Predictions of a model fitted to DFT for real and hypothetical materials (not first-principles results).

According to ML-DFT-r2SCAN, a neutral Cu vacancy in MnCu2Au6 [C2/m] (Cu-rich) has an energy of formation of 0.62 eV.
At the ML-DFT-r2SCAN level, the neutral oxygen vacancy in tantalum pentoxide [I4<sub>1</sub>/amd, tetragonal] (oxygen chemical potential at its upper limit) shows an energy of formation of 5.14 eV.
At the ML-DFT-r2SCAN level, the neutral scandium vacancy in ScCuAl<sub>4</sub> [P4/mmm, tetragonal] (scandium chemical potential at its upper limit) shows an energy of formation of 2.33 eV.
At the ML-DFT-PBEsol level, the neutral magnesium vacancy in MgCoPt [Cmcm, orthorhombic] (magnesium chemical potential at its upper limit) shows an energy of formation of 2.38 eV.